A fitted model's guesses for real and hypothetical materials.

amorphous Zn81Zr19 oxide by ML-r2SCAN+rVV10 (remark: a learned potential made the glass) -> energy of formation ΔE_f -2.07 eV/atom
Bi0.59Y0.36La0.05O1.5 glass by ML-r2SCAN+rVV10 (remark: a learned potential made the glass) -> energy of formation ΔE_f -2.33 eV/atom
B0.65Si0.35 glass (density 2.172 g/cm³) by ML-r2SCAN+rVV10 (remark: a learned potential made the glass) -> energy of formation ΔE_f 0.33 eV/atom
B0.35Si0.33Ba0.32OxNy glass (N/(N+O) = 0.42) by ML-r2SCAN+rVV10 (remark: a learned potential made the glass) -> energy of formation ΔE_f -2.19 eV/atom
Ta0.58Bi0.27Al0.15O2.08 glass by ML-r2SCAN+rVV10 (remark: a learned potential made the glass) -> energy of formation ΔE_f -2.70 eV/atom
amorphous Si73Hf27 oxynitride with 20% N by ML-r2SCAN+rVV10 (remark: a learned potential made the glass) -> energy of formation ΔE_f -2.70 eV/atom
S51Se36Zr13 glass by ML-r2SCAN+rVV10 (remark: a learned potential made the glass) -> energy of formation ΔE_f -0.30 eV/atom
non-crystalline Ta22W72Zr6 by ML-r²SCAN (remark: a learned potential made the glass) -> energy of formation ΔE_f 0.33 eV/atom
non-crystalline Si26.9Zn6.1Al2.9O64.2 by ML-r2SCAN+rVV10 (remark: a learned potential made the glass) -> energy of formation ΔE_f -2.79 eV/atom
non-crystalline B26Co74 (density 2.735 g/cm³) by ML-r2SCAN+rVV10 (remark: a learned potential made the glass) -> energy of formation ΔE_f 0.26 eV/atom
Mg56Se25Si16Sn3 glass by ML-r2SCAN+rVV10 (remark: a learned potential made the glass) -> energy of formation ΔE_f -0.61 eV/atom
S29Si14Te57 glass by ML-r2SCAN+rVV10 (remark: a learned potential made the glass) -> energy of formation ΔE_f -0.15 eV/atom
amorphous Ti68Li23Nb9 oxide by ML-r2SCAN+rVV10 (remark: a learned potential made the glass) -> energy of formation ΔE_f -3.14 eV/atom
amorphous Hf45Si32B23 oxide by ML-r2SCAN+rVV10 (remark: a learned potential made the glass) -> energy of formation ΔE_f -3.19 eV/atom
In0.76Ga0.13Si0.11O1.555 glass by ML-r2SCAN+rVV10 (remark: a learned potential made the glass) -> energy of formation ΔE_f -1.96 eV/atom
amorphous Sb44Te21Se14S21 by ML-r2SCAN+rVV10 (remark: a learned potential made the glass) -> energy of formation ΔE_f -0.10 eV/atom
Nb0.72Te0.22In0.06O2.33 glass by ML-r2SCAN+rVV10 (remark: a learned potential made the glass) -> energy of formation ΔE_f -2.46 eV/atom
amorphous Mn31Al26La23Nb20 oxide by ML-r2SCAN+rVV10 (remark: a learned potential made the glass) -> energy of formation ΔE_f -2.92 eV/atom
amorphous Co65Zr27P8 by ML-r²SCAN (remark: a learned potential made the glass) -> energy of formation ΔE_f -0.22 eV/atom
Ge12S23Sb27Se38 glass by ML-r2SCAN+rVV10 (remark: a learned potential made the glass) -> energy of formation ΔE_f -0.21 eV/atom
amorphous Si13Te70Se17 by ML-r2SCAN+rVV10 (remark: a learned potential made the glass) -> energy of formation ΔE_f 0.00 eV/atom
B0.63Si0.37 glass (density 2.836 g/cm³) by ML-r2SCAN+rVV10 (remark: a learned potential made the glass) -> energy of formation ΔE_f 0.30 eV/atom
amorphous Ga20Te54S26 by ML-r2SCAN+rVV10 (remark: a learned potential made the glass) -> energy of formation ΔE_f -0.24 eV/atom
Ga10Ge41Si19Te30 glass by ML-r2SCAN+rVV10 (remark: a learned potential made the glass) -> energy of formation ΔE_f 0.06 eV/atom